Surrogate-model predictions

## Ni₃N (101̄1) deposited on FeAl₆ (100)
ML-estimated r2SCAN+rVV10 results
interfacial work of separation: 4.4 J m-2

## F-43m BeS(110) on Pmc21 ScAlN2(010) [wurtzite (10-10)]
ML-estimated r2SCAN+rVV10 results
interfacial work of separation: 2.8 J m-2

## Fm-3m Au(100) on R-3m KNdS2(0001)
ML-estimated r2SCAN+rVV10 results
remark: this method failed a lab check: work of separation
interfacial work of separation: 0.4 J m-2

## AuSn₄ (001) deposited on YZn (111)
ML-estimated r2SCAN+rVV10 results
interfacial work of separation: 2.6 J m-2